Machine-learning estimates, not calculations

| crystal | space group | case | functional | migration barrier [eV] |
|---|---|---|---|---|
| 4H-SiC | - | migration of the tantalum interstitial, +3 charge state | ML-predicted HSE06 | 2.3 |
| θ-Al2O3 | - | migration of the ruthenium interstitial, neutral | surrogate HSE06 | 0.65 |
| ZnTe | - | rhenium–vacancy pair moving on the zinc sublattice, -1 charge state | estimated r²SCAN | 1.7 |
| ZnO | - | migration of the nickel interstitial, neutral | ML-HSE06 | 0.75 |
| ZrO2 | P42/nmc | C migration by the interstitial mechanism, tetragonal, charge +2 | estimated HSE06 | 1.3 |
| bixbyite Y2O3 | - | migration of the manganese interstitial, neutral | ML-r²SCAN | 0.72 |